| crystal | method | remark | reversible work per unit area to separate the interface into two free surfaces [J m-2] |
|---|---|---|---|
| Pt(001) on LiNbO3(11−20) (lithium niobate structure) | ML-r²SCAN+rVV10 | this method failed a lab check | 1.17 |
| TiAl (101) on a WO2 (111) substrate | ML-r²SCAN+rVV10 | this method failed a lab check | 2.49 |